Learned estimates of DFT results for real and hypothetical materials:

With ML-HSE06 + SOC, we obtain for Hg0.3125Zn0.6875S/In0.5625Ga0.4375P on GaAs(110) an estimated second layer's gap of 1.88 eV.

Calculations on TiNi$_3$Al$_2$ [P$\bar{3}$m1] with ML-r²SCAN yield an estimated band gap with spin-orbit coupling of 0.00 eV.

With ML-r2SCAN+U, we obtain for BCoFeSe$_6$ [P1] a zero point energy of 40.3 meV/atom.

Calculations on RbLa3F10 [Fm-3m] with ML-r2SCAN + SOC yield a conduction spin splitting of 0.0 meV.

With ML-r2SCAN+rVV10, we obtain for Pb(111) on GeO2(110) (rutile structure) a spacing of 2.30 Å.

Calculations on MgIr$_3$B$_4$ [Cmcm] with ML-r²SCAN yield a largest atomic moment of 0.170 μB.

With ML-r2SCAN+rVV10 shifted to the HSE06 gap, we obtain for C$_5$H$_9$NOMo [Pm] a refractive index at long wavelengths of 1.96.

With ML-r²SCAN, we obtain for CaZr$_3$F$_3$ [P6$_3$/m] a permittivity at 633 nm (ε2) of 12.6.

Calculations on Sr$_{10}$Mg$_{24}$Al$_9$Zn$_{12}$ [P$\bar{6}$2m] with ML-r²SCAN yield a wavelength (dip in reflectance) of 528 nm.

Calculations on Sc$_{17}$Al$_7$Zn$_{21}$Cu$_{28}$Ni$_2$ [P$\bar{6}$] with ML-r²SCAN yield a daylight through a 10 nm film of 27.9 %.

Calculations on Ni$_2$CuAl$_2$ [P4/mbm] with ML-r²SCAN yield a daylight through a 10 nm film of 24.0 %.

With ML-HSE06, we obtain for SrZn4O5 [I4/m] a reflectance below the gap of 0.116.

With ML-HSE06 + SOC, we obtain for an In$_x$Al$_{1-x}$N (x = 0.3125)/Al$_x$Ga$_{1-x}$N (x = 0.4375) heterostructure, (0001) orientation, at the in-plane lattice constant of GaN an estimated first layer's gap of 2.93 eV.

Calculations on Fr$_2$Mg$_2$NpBr$_7$Cl$_3$ [P$\bar{1}$] with ML-r2SCAN+rVV10 yield a longitudinal sound speed of 2.53 km/s.

Calculations on In$_8$Se$_3$S$_4$ [C2/m] with ML-r²SCAN yield a highest plasma frequency of 3.27 eV.

Calculations on C$_{15}$H$_{11}$NO [P$\bar{1}$] with ML-r2SCAN + SOC yield a r2SCAN gap with the coupling of 2.52 eV.

Calculations on Y2V2O7 [Fd-3m] with ML-HSE06 yield a refractive index of 2.34.

Calculations on Cs$_3$Sr$_3$GaAs$_4$ [P6$_3$mc] with ML-r2SCAN+rVV10 and r2SCAN yield a largest longitudinal e of 0.19 C/m².

Calculations on Mg$_2$LaNbO$_6$ [R3] with ML-r²SCAN yield a largest longitudinal g of 44 mV m/N.

Calculations on tetragonal Al8 Co5 Pt4 Ru1 Sm1 [I4/mmm, #139] with ML-r²SCAN (remark: 4f moments left out) yield a size of the spin polarisation at Fermi level of 0.5 %.

Calculations on BaAl$_4$O$_7$ [C2/c] with ML-r²SCAN yield a volume of 13.6 Å³ per atom.

Calculations on Ba$_4$Cu [I4/m] with ML-r²SCAN yield a resistivity times mean free path of 39.2 ×10⁻¹⁶ Ω m².

With ML-r2SCAN+U, we obtain for Mg2Fe6As3P3O26 [P-1] a distance to the next valence band of its spin of 0.092 eV.

Calculations on Y$_8$Hf$_6$Nb$_2$Ga$_3$Ir$_9$ [Imm2] with ML-r²SCAN yield a Poisson ratio of 0.339.

With ML-r2SCAN+U shifted to the HSE06 gap, we obtain for Mg$_4$Fe$_4$Ni$_3$HgF$_{28}$ [P2$_1$/c] a birefringence at 589 nm of 0.029.

With ML-r²SCAN, we obtain for Mg$_6$Zn$_5$Sn [Immm] an interband ε2 (0.5 eV) of 118.

Calculations on Ba3Zn4Si4 [Immm] with ML-r²SCAN yield a hydrostatic bulk modulus of 54 GPa.

Calculations on Sr$_2$RhAs$_2$ [C2/m] with ML-r2SCAN+rVV10 yield a reflectance (450 nm) of 35.0 %.

With ML-r²SCAN, we obtain for SrBiAsO$_6$ [P312] a volume of 14.2 Å³ per atom.

Calculations on ruthenium (0001) on a niobium arsenide (001) substrate, lattice match 2 with ML-r2SCAN+rVV10 yield a contact potential of 1.00 eV.

With ML-r²SCAN, we obtain for Pd3Pt2Bi2 [C2/m] an interband ε2 (3 eV) of 13.6.

Calculations on P$_3$Pt$_2$Ba$_2$ [C2/m] with ML-r²SCAN yield a reflectance (650 nm) of 39.3 %.